Machine-learning estimates, not calculations

compound & functional & remark & W_sep [J/m2] \\
\hline
bcc Na(111) on a hexagonal MoTe2(0001) substrate & ML-r²SCAN+rVV10 & this method failed a lab check: work of separation & 0.56 \\
hexagonal GaN(0001)B on a hexagonal WS2(0001) substrate & ML-r²SCAN+rVV10 & - & 0.49 \\
film of TiN(001) on Ga2O3(010) (β-gallia structure) & ML-r²SCAN+rVV10 & this method failed a lab check: a work of adhesion's change between two substrates & 1.97 \\
orthorhombic Pd2B(010) on a hexagonal BeO(11-20) substrate & ML-r²SCAN+rVV10 & this method failed a lab check: work of separation & 0.81 \\
film of Sn(100) on CaF2(110) (fluorite structure) & ML-r²SCAN+rVV10 & this method failed a lab check: a work of adhesion's change between two substrates & 0.35 \\
orthorhombic IrGe(001) on a rhombohedral Y2C(10-14) substrate & ML-r²SCAN+rVV10 & - & 2.88 \\
trigonal Sc2C(0001) on a trigonal Mg4Ta2O9(0001) substrate & ML-r²SCAN+rVV10 & this method failed a lab check: work of separation & 0.9 \\
orthorhombic Pt2Ge3(201) on an orthorhombic Sr3GeO(010) substrate & ML-r²SCAN+rVV10 & this method failed a lab check: work of separation & 1.54 \\
D022 NbGa3(001) on a tetragonal BaWO4(112) substrate & ML-r²SCAN+rVV10 & this method failed a lab check: work of separation & 0.86 \\
tetragonal Zr2Ni(110) on a hexagonal Sc2O2S(0001) substrate & ML-r²SCAN+rVV10 & this method failed a lab check: work of separation & 1.81 \\
orthorhombic LaFeO3(100) on a tetragonal CuInSe2(110) substrate & ML-r²SCAN+rVV10 & - & 1.15 \\
cubic Si(100) on a tetragonal CuBSe2(101) substrate & ML-r²SCAN+rVV10 & - & 1.56 \\
B2 HoRh(110) on a tetragonal Nb5Se4(110) substrate & ML-r²SCAN+rVV10 & - & 1.89 \\
cubic ScAuSn(110) on a trigonal MgCl2(0001) substrate & ML-r²SCAN+rVV10 & - & 0.26 \\
P63/mmc Zn(0001) on I4/mmm NbGa3(101) & ML-r²SCAN+rVV10 & - & 2.08 \\
orthorhombic Pd7Se4(110) on a hexagonal Nb2GaC(0001) substrate & ML-r²SCAN+rVV10 & - & 4.19 \\